tetragonal PbGeO3 (P4mm, no. 99), Bi dopant on a Pb site by ML-HSE06 (remark: further charges may be stable) -> (+/0) defect level above the top of the valence band 2.7 eV
BaEr2Si3O10 (P21/m) by ML-HSE06 -> electronic dielectric constant 2.9